Output of a DFT surrogate.

When a two-layer BiI2 slab is calculated with ML-r2SCAN+rVV10 (remark: this method failed a lab check), the work of separation is 0.194 J/m2.
When a two-layer MnBr2 slab is calculated with ML-r2SCAN+rVV10 (remark: this method failed a lab check), the work of separation is 0.195 J/m2.